{"compound": "Mn4Cu5P3N2O22", "space_group": "P-1", "method": "ML-r2SCAN+U", "largest atomic moment [μB]": 3.4}